# Machine-learning estimates for materials that may not exist

[ML-r²SCAN+rVV10] CaTl4CrTe12O32 (Cc): vibrational Helmholtz free energy at 298 K = 18 meV atom⁻¹
[ML-r²SCAN] IPd2S3 (P-3m1): vibrational Helmholtz free energy at 298 K = -13 meV atom⁻¹